Estimates from a network trained on simulations for materials that may not exist

With ML-r2SCAN+rVV10, we obtain for ZrTl3P4Pt3 (space group Cmcm, orthorhombic) a shear modulus of 25.5 GPa.
With ML-DFT-r2SCAN, we obtain for Zr5Al12Pt12Au3 (space group I-42m, tetragonal) a plasma frequency of 2.78 eV.
Calculations on WNi9In2 (space group P4/mmm) with ML-DFT-r2SCAN yield a shear modulus of 91 GPa.
With an ML model of a learned potential, we obtain for melt-quenched amorphous Si–Mg–O–N (25.6 at.% Si, 14.4 at.% Mg, 49.3 at.% O and 10.8 at.% N) a density of 2.63 g/cm³.
With ML-DFT-r2SCAN, we obtain for ordered Cr2Se1.5S1.5 (space group R3, rhombohedral) a predicted band gap of 0.55 eV.
With ML-r2SCAN+rVV10, we obtain for melt-quenched amorphous GeTeS (atomic ratio Ge:Te:S = 23:50:27) (remark: a learned potential made the glass) a Young's modulus of 18.7 GPa.
With ML-DFT-r2SCAN, we obtain for crystalline Ti3BeN4 deposited on a-Al2O3, with 4.5 O/nm² at the interface (remark: a learned potential made the glass) a unrelaxed work of separation of 4.18 J/m².
Calculations on In (101)/monolayer PbI2 with ML-r2SCAN+rVV10 with HSE06 band edges (remark: this method failed a lab check) yield an electron barrier of -0.26 eV.
Calculations on Ti2VIr (space group Fm-3m, cubic) with ML-PBEsol+SOC yield a resistivity at 300 K of 37.0 μΩ cm.
Calculations on Sc6ZrAl (space group Cmmm, orthorhombic) with ML-DFT-r2SCAN yield a bulk modulus of 63 GPa.
With ML-DFT-r2SCAN, we obtain for a-ZrTiHf (atomic ratio Zr:Ti:Hf = 81:14:5) (remark: a learned potential made the glass) a density of 6.66 g/cm³.
With ML-DFT-r2SCAN, we obtain for Sr deposited on a-Al2O3, with 7 O/nm² at the interface (remark: a learned potential made the glass) a unrelaxed work of separation of 2.44 J/m².
With ML-DFT-r2SCAN, we obtain for melt-quenched amorphous Si–Zn–B–O (27.2 at.% Si, 6.5 at.% Zn, 2.2 at.% B and 64.2 at.% O) (remark: a learned potential made the glass) a static dielectric constant of 4.74.
Calculations on MgPd (space group P4/mmm, tetragonal) with ML-DFT-PBEsol yield a predicted band gap of 0.00 eV.
Calculations on Sc_{In} in luzonite-type In0.25Ga0.75As with ML-r2SCAN with HSE06 band edges (remark: further charges may be stable) yield a transition level above valence band (0/-1) of 1.36 eV.
Calculations on a dilute Co solute in Ti (space group P63/mmc) with ML-DFT-r2SCAN yield a heat of solution from its element of 0.61 eV.
Calculations on Cs3BaSrPd4Ca (space group I-4m2, tetragonal) with ML-HSE06 with spin-orbit coupling yield a predicted band gap of 0.00 eV.
With ML-r2SCAN+rVV10, we obtain for a SrMg (100)/cubic C (110) junction (remark: this method failed a lab check) a work of separation of 3.06 J/m².
With ML-DFT-r2SCAN, we obtain for K(H2SO4)(HSO4) (space group P21/c) a mean electron effective mass of 0.57 electron masses.
With ML-DFT-r2SCAN, we obtain for amorphous Al65Si35 oxynitride with 40% N (remark: a learned potential made the glass) a formation energy of -2.24 eV/atom.
Calculations on Vac_{O} (q = 0) in LiAl2(OH)6Cl layered double hydroxide (under oxygen-rich conditions) with ML-DFT-r2SCAN yield a formation energy of 4.68 eV.
With ML-DFT-r2SCAN, we obtain for CaGa2Si2 (space group Pnma, orthorhombic) a plasma frequency of 1.97 eV.
Calculations on a LuMg (110)/HoHg (111) junction with ML-r2SCAN+rVV10 (remark: this method failed a lab check) yield a work of separation of 2.23 J/m².
With ML-DFT-HSE06, we obtain for Ca4AlCrTi4O15 (space group Cmmm) an electronic permittivity of 4.76.